Machine-learning estimates, not calculations

surrogate HSE06 run on rutile GeO2, silicon–tin complex (Si_Ge–Sn_Ge) finished: binding energy Eb (energy cost of separating the pair) for (Si_Ge–Sn_Ge)^{×} formed from Si_Ge^{×} + Sn_Ge^{×} = 0.04 eV
ML-predicted HSE06 run on periclase (MgO), nitrogen–cobalt complex (N_O–Co_i) finished: binding energy Eb (energy cost of separating the pair) for neutral defects = 4.03 eV
ML-HSE06 run on zincblende GaAs, iron–vacancy complex (Fe_Ga–Va_As) finished: binding energy Eb (energy cost of separating the pair) for (Fe_Ga–Va_As)^{••} formed from Fe_Ga^{×} + Va_As^{•} + h⁺ = 0.82 eV
ML-HSE06 run on rhombohedral perovskite LaAlO3, niobium–selenium complex (Nb_Al–Se_O) finished: binding energy Eb (energy cost of separating the pair) for neutral defects = 0.42 eV
ML-HSE06 run on HfSiO4 (space group I41/amd), interstitial germanium diffusion, zircon-type, doubly positive finished: migration barrier = 0.69 eV
surrogate HSE06 run on corundum (Al2O3), lutetium–beryllium complex (Lu_Al–Be_i) finished: binding energy Eb (energy cost of separating the pair) for (Lu_Al–Be_i)^{••} formed from Lu_Al^{×} + Be_i^{••} = 0.19 eV
ML-estimated HSE06 run on anatase TiO2 (space group I41/amd), lithium–silicon complex (Li_Ti–Si_Ti) (remark: shallow levels aren't counted) finished: (3-/1-) level relative to the valence band maximum = 1.62 eV
ML-HSE06 run on monoclinic HfO2, copper–indium complex (Cu_Hf–In_Hf) finished: binding energy Eb (energy cost of separating the pair) for (Cu_Hf–In_Hf)′ formed from Cu_Hf^{×} + In_Hf′ = 0.64 eV